Machine-learning estimates for materials that may not exist (not calculations):

According to ML-r2SCAN, the (021) surface plane of AuCu3Y4 (space group Pmm2, orthorhombic) has a surface energy of 1.1 J/m^2.